Estimated by a model fitted to DFT

- α-quartz GeO2 (P3121, #152), defect pair of a S substitutional on O and an Al substitutional on Ge (S_O–Al_Ge): surrogate hybrid DFT (HSE06) binding energy Eb (Al_Ge′ + S_O^{×} -> (Al_Ge–S_O)′, > 0 is attractive) 0 eV